Crystal & Space group & Theory & Absolute value of the spin polarization at EF [%] \\
\hline
Zr2MnFeB2 & Pmc21 & ML-DFT-r2SCAN & 1.3 \\
Li2Al17Fe2B4Ru4 & Cmmm & ML-DFT-r2SCAN & 1.1 \\